These calculated values have been blurred a little, so none is exact

Crystal	Symmetry	Case	Method	Remark	Result
4H-carborundum	#186	P_Si–Ti_Si center	approximate DFT-HSE06	-	binding energy (positive if they attract) (Fermi level at the valence band's top) -0.25 eV
GaN (gallium mononitride)	-	Cd_Ga–V_Ga center	approximate DFT-HSE06	Cd_Ga–v_Ga(+1) can rearrange into a lower defect; the host may rearrange around Cd_Ga–v_Ga(+1); Cd_Ga–v_Ga(0) can rearrange into a lower defect; the host may rearrange around Cd_Ga–v_Ga(0); Cd_Ga–v_Ga can rearrange into a lower defect	transition level above valence band (+1/0) 1.35 eV
θ-aluminum(III) oxide	-	Pt_i diffusion, q=0	approximate DFT-HSE06	-	migration barrier (along [0 1 0]) 1.13 eV
monoclinic zirconium(IV) oxide	-	Nb_Zr–Sr_Zr center	approximate DFT-HSE06	-	binding energy (positive if they attract) (Fermi level at mid-gap) 0.34 eV
monoclinic HfO2	P21/c	La on Hf's site next to Sn on Hf's site	approximate DFT-HSE06	-	transition level above valence band (-1/-3) 4.24 eV
diamond cubic Si	Fd-3m	Pt on Si's site next to Sn on Si's site	approximate DFT-HSE06	-	binding energy (positive if they attract) (Pt_Si(0) + Sn_Si(0) → Pt_Si–Sn_Si(0)) -0.25 eV
2H-tungsten(IV) selenide	#194	P_Se–V_Se center	approximate DFT-HSE06	-	binding energy (positive if they attract) (Fermi level at mid-gap) 0.1 eV
AlN (aluminium nitride)	-	Li_Al–V_N center	approximate DFT-HSE06	-	binding energy (positive if they attract) (Li_Al(0) + v_N(+1) → Li_Al–v_N(+1)) 2.9 eV
GaAs (gallium monoarsenide)	-	Si_Ga–V_As center	approximate DFT-HSE06	Si_Ga–v_As can rearrange into a lower defect; v_As can rearrange into a lower defect	binding energy (positive if they attract) (between neutral defects) 1.32 eV
Ge (germanium)	-	Al_Ge–Ga_Ge center	approximate DFT-HSE06	Al_Ge–Ga_Ge(0) may not be converged; Al_Ge–Ga_Ge(-1) may not be converged	transition level above valence band (0/-1) 0.65 eV
GaP (gallium monophosphide)	-	diffusion of the Ca_Ga-V_Ga complex, q=-4	approximate DFT-r2SCAN	The guest and the vacancy have formal charges of one sign, so they may repel, and be kept together only by the definition; The r2SCAN search in 216 sites also met a path whose top is at only about 1.9 eV	migration barrier (in all three dimensions) 2.13 eV
Pt (platinum)	-	diffusion of the Re_Pt-V_Pt complex	approximate DFT-r2SCAN	-	migration barrier (in all three dimensions) 3.02 eV
α-quartz silicon(IV) oxide	-	P_i diffusion, q=-1	approximate DFT-r2SCAN	-	migration barrier (along [0 0 1]) 1.38 eV
cubic zinc monosulfide	-	Ag_Zn–V_S center	approximate DFT-HSE06	-	binding energy (positive if they attract) (Fermi level at the valence band's top) 0.61 eV
fluorite-type cobalt disilicide	-	diffusion of the Ta_Co-V_Co complex	approximate DFT-r2SCAN	-	migration barrier (in all three dimensions) 3.2 eV
hafnon (hafnium(IV) silicate)	-	B_Si–F_O center	approximate DFT-HSE06	-	binding energy (positive if they attract) (B_Si(-1) + F_O(+1) → B_Si–F_O(0)) 1.71 eV
Si2N2O	Cmc21	Ga migration by the interstitial mechanism, orthorhombic, charge +1	approximate DFT-r2SCAN	-	migration barrier (along [0 0 1]) 0.91 eV
β-gallium sesquioxide	-	Zn_Ga–Zn_Ga center	approximate DFT-HSE06	-	binding energy (positive if they attract) (between neutral defects) -0.02 eV
CaF2 (calcium difluoride)	#225	Y_Ca–V_Ca center	approximate DFT-HSE06	the host may rearrange around Y_Ca–v_Ca(+1)	transition level above valence band (+1/0) 0.54 eV
h-boron nitride	#194	Al_B–N_B center	approximate DFT-HSE06	some electrons of Al_B–N_B(-2) may be the host's own; the host may rearrange around Al_B–N_B(-2)	transition level above valence band (0/-2) 5.16 eV
hexagonal lanthanum sesquioxide	-	In_i diffusion, q=+1	approximate DFT-r2SCAN	-	migration barrier (within the (0 0 1) plane) 0.13 eV
InGaZnO4 (indium gallium zinc oxide)	#10	Sn_Ga–Zn_Ga center, atomically ordered alloy	approximate DFT-HSE06	-	binding energy (positive if they attract) (Sn_Ga(+1) + Zn_Ga(0) → Sn_Ga–Zn_Ga(+1)) -0.19 eV
zinc-blende Si0.5Ge0.5	-	Sb_Si–F_i center, atomically ordered alloy	approximate DFT-HSE06	F_i can rearrange into a lower defect	binding energy (positive if they attract) (Sb_Si(+1) + F_i(-1) → Sb_Si–F_i(0)) 0.99 eV
β-Si3N4	P63/m	Ge on Si's site next to O on N's site	approximate DFT-HSE06	-	binding energy (positive if they attract) (Ge_Si(0) + O_N(+1) → Ge_Si–O_N(+1)) 0.15 eV
rutile (titanium(IV) oxide)	-	V_Ti	approximate DFT-HSE06	sensitive to the host's soft mode; the host may rearrange around v_Ti(0)	transition level above valence band (0/-4) 1.36 eV
bixbyite diindium trioxide	-	Zr_In–V_In center	approximate DFT-HSE06	the host may rearrange around Zr_In–v_In(+1)	binding energy (positive if they attract) (Zr_In(+1) + v_In(0) → Zr_In–v_In(+1)) 0.43 eV
cubic diamond (carbon)	-	B_C–Si_C center	approximate DFT-HSE06	-	binding energy (positive if they attract) (Fermi level at mid-gap) -1.09 eV
cubic boron monoarsenide	-	Be_B–V_B center	approximate DFT-HSE06	-	transition level above valence band (-2/-3) 1.97 eV
wurtzite beryllium monoxide	-	Li_Be–V_O center	approximate DFT-HSE06	-	transition level below conduction band (+1/0) 4.95 eV
cuprite red copper oxide	-	N_O–N_O center	approximate DFT-HSE06	-	binding energy (positive if they attract) (between neutral defects) 0.03 eV